Values estimated by a neural network for known or invented materials (not simulated directly):

Q: What does ML-HSE06 give for CuTi2N3 [R-3m]?
A: The predicted bandgap energy is 1.2 eV.

Task: estimate the ML-r2SCAN result for EuMn2O5 [Pbam].
Answer: formation energy -2.5 eV/atom

Q: What does ML-r2SCAN give for SrF2 (strontium difluoride) [Fm-3m]?
A: The α_V/3 at 300 K is 18 ppm/°C.

Q: What does ML-r2SCAN give for a neutral Zr vacancy (V_Zr) in ZrZn [I-4] (μ_Zr at the Zr-rich limit)?
A: The defect formation enthalpy ΔH_f is 2.6 eV.

Task: estimate the ML-HSE06 + spin-orbit coupling result for the junction between In0.6875Al0.0625Ga0.25As and Hg0.4375Mg0.5625S0.8125Se0.1875, pseudomorphic on InP(001) (remark: this method failed a lab check).
Answer: conduction-band edge of Hg0.4375Mg0.5625S0.8125Se0.1875 above that of In0.6875Al0.0625Ga0.25As 0.1 eV

Q: What does ML-r2SCAN+rVV10 give for Ag2ReBr6 [P-31m]?
A: The shear modulus of elasticity is 9 GPa.

Task: estimate the ML-r2SCAN+rVV10 result for PrSnS [P4/nmm].
Answer: bulk modulus K 73 GPa

Q: What does ML-r2SCAN+U give for a spinel nickel orthogermanate(100) slab (from the bulk band edges)?
A: The ionization potential is 7.6 eV.

Task: estimate the ML-r2SCAN result for a Na4CoIr3S8(01-18) slab [R-3m].
Answer: surface energy σ 0.7 J/m²

Task: estimate the ML-r2SCAN result for the ZrN/ZnO (0001) interface.
Answer: interfacial energy γ -2.3 J/m²

Q: What does ML-r2SCAN+rVV10 with HSE06 band edges give for an orthorhombic Si2N2O (010)/cubic SrSe (100) stack?
A: The valence-band edge of Si2N2O above that of SrSe is -1.3 eV.

Task: estimate the ML-r2SCAN+rVV10 result for the (110) surface of Ca2Ge3O8 [C2/m].
Answer: surface energy σ 1.1 J/m²

Q: What does ML-r2SCAN give for a LiNbSeS(0001) slab [P63mc]?
A: The surface energy σ is 0.7 J/m².

Task: estimate the ML-r2SCAN+U result for K2FeF5 [Imm2] (remark: without LO-TO splitting).
Answer: highest-frequency Γ mode without LO–TO splitting 553 cm-1

Task: estimate the ML-r2SCAN+U+rVV10 result for Mg4Sn3Ge3Te16 [C2/m].
Answer: bulk modulus K 25 GPa

Q: What does ML-r2SCAN give for glassy Ta2O5-TeO2-TiO2-HfO2 (30.1 mol% TiO2, 20.5 mol% Ta2O5 and 18.1 mol% HfO2, balance TeO2) (remark: a learned potential made the glass)?
A: The static relative permittivity is 20.

Q: What does ML-r2SCAN with HSE06 band edges give for the ZrAs/CdZnTe2 (001) interface (remark: this method failed a lab check)?
A: The n-type barrier height is 0.7 eV.

Q: What does ML-r2SCAN+rVV10 give for Sr2AgAs [Fm-3m] (remark: without LO-TO splitting)?
A: The highest-frequency Γ mode without LO–TO splitting is 133 cm-1.

Q: What does ML-r2SCAN give for YNi4Sn [F-43m]?
A: The bulk modulus K is 150 GPa.

Q: What does ML-r2SCAN give for a Rb3Y3PuO8(0001) slab [R-3m]?
A: The ionization potential is 1.3 eV.

Q: What does ML-r2SCAN+U+rVV10 give for MoOF3 (molybdenum oxide trifluoride) [Cm]?
A: The hole eff. mass is 4 m₀.

Q: What does ML-HSE06 give for Rb4NiSi2O7 [P-1]?
A: The predicted bandgap energy is 4.4 eV.

Task: estimate the ML-r2SCAN+rVV10 with HSE06 band edges result for an orthorhombic PtGe2 (010)/rhombohedral Y6WO12 (01-12) Schottky contact (remark: this method failed a lab check).
Answer: n-type barrier height 0.8 eV

Q: What does ML-r2SCAN give for ZrNb2 [Fmmm]?
A: The free-carrier plasma frequency is 5.5 eV.